Surrogate-model predictions for possibly hypothetical materials:

formula & symmetry & functional & result \\
\hline
BePt2 & I4/mmm & ML-DFT-r2SCAN & bulk over shear modulus 2.69 \\
NiGeTeO6 & P-31c & ML-r²SCAN+U & largest spin moment within a sphere 1.75 μB \\